Formula	Space group	Functional	Birefringence
rhombohedral TiZnO$_3$	R3	ML-r²SCAN+U and HSE06	0.15
monoclinic NbNpLa$_5$Cl$_4$O$_8$	Cc	ML-HSE06, on the structure from r²SCAN+U, of the electrons alone, at long wavelengths	0.16
triclinic Re$_3$Ca$_2$O$_8$	P$\bar{1}$	ML-HSE06, on the structure from r²SCAN+U, of the electrons alone, at long wavelengths	0.53
Al2AsP	I-42d	ML-HSE06	0.00
orthorhombic HVO$_3$	Cmcm	ML-PBEsol+U	0.41
Pb5Nb2O9(O2)	C2/c	ML-HSE06	0.11
DyYTe3	Pnma	ML-HSE06	0.09
MgCd7Sn2P18	I-42d	ML-r²SCAN and r²SCAN+rVV10	0.05
monoclinic In$_2$Ba$_2$Si$_4$O$_{13}$	C2/c	ML-HSE06	0.02
monoclinic AlAgSiO$_4$	P2$_1$/m	ML-r2SCAN	0.04
orthorhombic Hf$_2$SnBaS$_6$	Pmn2$_1$	ML-HSEsol, of the electrons alone, at long wavelengths	0.16
PbAcPO5	P-4	ML-HSE06	0.02
cubic Ni$_3$Sb$_4$O$_6$F$_6$	I$\bar{4}$3m	ML-HSE06	0.01
orthorhombic CdAg$_2$GeSe$_2$S$_2$	Fmm2	ML-r2SCAN	0.10
monoclinic ZnRb$_2$Br$_4$	P2$_1$/m	ML-HSE06	0.02
monoclinic YCsSiO$_4$	P2$_1$/m	ML-HSE06	0.05
Ca3As2S6	P-1	ML-r2SCAN	0.16
CaMg4Te5	C2/m	ML-HSE06	0.01
orthorhombic Y$_5$As$_2$O$_{12}$	Pmn2$_1$	ML-HSE06	0.10
trigonal Nb$_4$Li$_5$SbF$_{30}$	P3	ML-r²SCAN and r²SCAN+rVV10	0.01
Sc8O21	P1	ML-HSE06, on the structure from r²SCAN, of the electrons alone, at long wavelengths	0.12
monoclinic GdCsP$_4$O$_{12}$	C2/c	ML-r²SCAN and HSE06	0.02
triclinic AcY$_3$O$_6$	P$\bar{1}$	ML-r²SCAN, of the electrons alone, at long wavelengths	0.03
Si3Ir2S3	R-3	ML-r2SCAN	0.02
RbY(BH4)4	Ibam	ML-HSE06	0.02
K$_2$TiGe$_3$O$_9$	P1, #1	ML-r2SCAN	0.07
orthorhombic Ca$_2$Sb$_2$O$_7$	Imma	ML-r2SCAN	0.02
monoclinic LaAgCaS$_3$	P2$_1$/m	ML-HSE06	0.08
MnBiO(PO4)	P-1	ML-r2SCAN	0.09
orthorhombic Sn$_4$AlBe$_4$N$_9$	Pmm2	ML-r2SCAN	0.08
monoclinic Pb$_2$YRbO$_6$	C2/m	ML-r²SCAN0, of the electrons alone, at long wavelengths	0.31
monoclinic CaCu$_2$GeO$_5$	P2$_1$/c	ML-HSE06	0.15